Surrogate-model predictions

Calculations on Mg(0001) in contact with Ta-terminated tungsten carbide-structured TaN(10−12) with ML-r²SCAN+rVV10 (remark: this method has passed no lab check, and failed one on pairs that react) yield a work of separation of 2.4 J/m².
Calculations on RuO2(100)/Sb(0001) with ML-r²SCAN+rVV10 yield a work of separation of 0.6 J/m².
Calculations on YIr2(110)/Cu3Al(100) with ML-r²SCAN+rVV10 yield a work of separation of 3.5 J/m².
With ML-r²SCAN+rVV10, we obtain for I41md TaAs(001) on I41/amd YSi2(103) a work of separation of 3.8 J/m².
With ML-r²SCAN+rVV10, we obtain for Pb(001) in contact with HfSi2(111) (remark: this method has passed no lab check, and failed one on pairs that react) a work of separation of 1.1 J/m².
Calculations on CuAl2(110)/BaMg2P2(0001) with ML-r²SCAN+rVV10 (remark: this method failed a lab check: work of separation) yield a work of separation of 1.1 J/m².
With ML-r²SCAN+rVV10, we obtain for P6/mmm NdGa2(0001) on Fm-3m Cs2SnCl6(111) (remark: this method failed a lab check: work of separation) a work of separation of 1.8 J/m².
Calculations on Ti2AlC(0001)/Al(111) with ML-r²SCAN+rVV10 yield a work of separation of 3.6 J/m².
With ML-r²SCAN+rVV10, we obtain for Ag3Sn(021)/TiAl3(101) a work of separation of 2.3 J/m².
With ML-r²SCAN+rVV10, we obtain for TmAu(100)/Mo2N(101) a work of separation of 3.6 J/m².
With ML-r²SCAN+rVV10, we obtain for InP(111)B/cubic GeTe(111) a work of separation of 1.1 J/m².
With ML-r²SCAN+rVV10, we obtain for Ca(111) on OsO2(101) (rutile structure) (remark: this method has passed no lab check, and failed one on pairs that react) a work of separation of 3.1 J/m².
With ML-r²SCAN+rVV10, we obtain for Au(110)/β-Co(110) a work of separation of 3 J/m².
With ML-r²SCAN+rVV10, we obtain for TiO(201)/TiTc(110) a work of separation of 3.3 J/m².
With ML-r²SCAN+rVV10, we obtain for Pd(001) in contact with Ta2B(101) (remark: this method has passed no lab check, and failed one on pairs that react) a work of separation of 4.9 J/m².
Calculations on Na(110) in contact with MoB(110) with ML-r²SCAN+rVV10 (remark: this method has passed no lab check, and failed one on pairs that react) yield a work of separation of 1.5 J/m².
With ML-r²SCAN+rVV10, we obtain for Pd2B(010)/Ta3Al2C(100) a work of separation of 3.8 J/m².
Calculations on Pd3Sn(111)/CuScO2(10-10) with ML-r²SCAN+rVV10 (remark: this method failed a lab check: work of separation) yield a work of separation of 0.9 J/m².
With ML-r²SCAN+rVV10, we obtain for Cmcm ZrTe5(010) on I4/mcm TlInSe2(100) (remark: this method failed a lab check: work of separation) a work of separation of 0.2 J/m².
Calculations on Ni2Si(001)/Y4C5(010) with ML-r²SCAN+rVV10 yield a work of separation of 3.5 J/m².
Calculations on P63/mmc Mo2GaC(0001) on Pm-3m NdHg(110) with ML-r²SCAN+rVV10 yield a work of separation of 3.2 J/m².
Calculations on hexagonal YSi2(10-11)/LaOF(101) with ML-r²SCAN+rVV10 (remark: this method failed a lab check: work of separation) yield a work of separation of 0.8 J/m².
With ML-r²SCAN+rVV10, we obtain for Sc2C(10-10)/TiO2(110) [P42/mnm] (remark: this method failed a lab check: work of separation) a work of separation of 2.5 J/m².
Calculations on FeAl3Si2(001)/NbIr3(100) with ML-r²SCAN+rVV10 yield a work of separation of 5.5 J/m².
Calculations on BeS(111)B/MgBr2(0001) with ML-r²SCAN+rVV10 yield a work of separation of 0.3 J/m².
Calculations on YRh2(110)/hexagonal MoS2(0001) with ML-r²SCAN+rVV10 (remark: this method failed a lab check: work of separation) yield a work of separation of 1.7 J/m².
Calculations on Fm-3m LaTe(100) on P213 RhSi(110) with ML-r²SCAN+rVV10 yield a work of separation of 1.9 J/m².
With ML-r²SCAN+rVV10, we obtain for Ti3Al(10-10)/NdSe2(100) (remark: this method failed a lab check: work of separation) a work of separation of 2.2 J/m².
Calculations on Pnma Fe3C(110) on R-3m RbYS2(10-14) with ML-r²SCAN+rVV10 (remark: this method failed a lab check: work of separation) yield a work of separation of 1.2 J/m².
Calculations on Rh(111)/Zr3Al3C5(0001) with ML-r²SCAN+rVV10 yield a work of separation of 4.2 J/m².
With ML-r²SCAN+rVV10, we obtain for Ti2O(0001)/Ag2BaGeS4(100) (remark: this method failed a lab check: work of separation) a work of separation of 2.9 J/m².
Calculations on Fd-3m Ti2C(100) on I-42d CuInTe2(001) with ML-r²SCAN+rVV10 (remark: this method failed a lab check: work of separation) yield a work of separation of 2.3 J/m².